Surrogate-model predictions

The Ta_Hf-Zn_Zr pair in HfZrO4 (Pc) (an ordered alloy) was studied in ML-estimated HSE06 (remark: shallow levels aren't counted), where its transition level above valence band (-2/-3) equals 5.28 eV.
Sb on Si's site next to interstitial H in alpha-quartz SiO2 (P3221) was studied in ML-predicted HSE06 (remark: shallow levels aren't counted), where its thermodynamic +2/0 level above the valence band equals 2.67 eV.